ML-r2SCAN predicts that Ni4Ag15Cu in P4/mmm has a cohesive energy of 3.11 eV/atom.
ML-r2SCAN predicts that In<sub>4</sub>Sn<sub>2</sub>Mo<sub>2</sub>WO<sub>13</sub> in No. 12 has a cohesive energy of 5.03 eV/atom.
ML-r2SCAN predicts that Sr2RhAg in Amm2 has a cohesive energy of 3.19 eV/atom.
ML-r2SCAN+rVV10 predicts that Fr<sub>9</sub>Pu<sub>4</sub>Np<sub>3</sub>Sb<sub>2</sub>Te<sub>18</sub> in No. 12 has a cohesive energy of 3.71 eV/atom.